A fitted model's guesses for known or invented materials

rhombohedral CN₆Sc₂ZnZr₅ (R3m, rhombohedral) | ML-r²SCAN | predicted bandgap energy: 0.0 eV
hexagonal Be₂OTe (P6₃mc, hexagonal) | ML-HSE06 with spin-orbit coupling where it matters, averaged at 300 K, over all directions | average effective mass of holes with the HSE06 hybrid functional: 0.5 m_0
rhombohedral Li₄P₂Zn (R3m, rhombohedral) | ML-r2SCAN+rVV10 | formation energy from the elements: -0.7 eV atom⁻¹
tetragonal Br₄CdCu₂ (I-42m, tetragonal) | ML-HSE | predicted bandgap energy: 2.3 eV
crystalline HfTiC₂ on top of SiO₂ | ML-r²SCAN (remark: a learned potential made the glass) | work of separation with slabs frozen at the interface geometry: 1.0 J/m²
monolayer phosphorene on Sc(0001) | ML-r2SCAN+rVV10 with HSE06 band edges (remark: this method failed a lab check) | n-SBH: 0.8 eV
Si0.09375Ge0.90625/Al0.4375Ga0.5625As on Si0.5Ge0.5(001) | ML-HSE06 with spin–orbit coupling (remark: this method failed a lab check) | electron barrier from Si₀.₀₉₃₇₅Ge₀.₉₀₆₂₅ into Al₀.₄₃₇₅Ga₀.₅₆₂₅As: 0.2 eV
rhombohedral BGa₃Mn₂ (R3m, rhombohedral), (10-14) surface plane | ML-r²SCAN | work function: 4.3 eV
rhombohedral ordered Ga₀.₅Al₀.₅Sb (R3m, rhombohedral), Si_Ga defect, under the most favorable growth conditions for the defect | ML-r2SCAN+rVV10 with HSE06 band edges (remark: further charges may be stable) | formation energy with the Fermi level at midgap: 0.7 eV
Zr5GeSb2 (I4/mcm) | ML-r²SCAN | formation energy from the elements: -0.9 eV atom⁻¹
Be4Te3Se (P-4m2), interstitial Zn, in the growth that favours it most | ML-r2SCAN with HSE06 band edges (remark: further charges may be stable) | formation energy with the Fermi level at midgap: 3.4 eV
monoclinic ordered In₀.₅Al₀.₅Cl₂ (C2/c, monoclinic) | ML-r²SCAN | predicted bandgap energy: 4.0 eV
amorphous Sn–Si–O (21.3 at.% Sn, 12 at.% Si and 66.7 at.% O) | ML-r2SCAN+rVV10 (remark: a learned potential made the glass) | density: 4.9 g/cm^3
hexagonal LuO₇Rb₃Si₂ (P6₃/mmc, hexagonal), (10-12) surface plane | ML-r²SCAN | VBM depth below vacuum: 3.6 eV
Y2Au on c-BN(001) | ML-r2SCAN with HSE06 band edges (remark: this method failed a lab check) | n-SBH: 3.4 eV
Ca5Ag20Ir4Pd6 (P1) | ML-r²SCAN | unscreened plasma frequency: 3.0 eV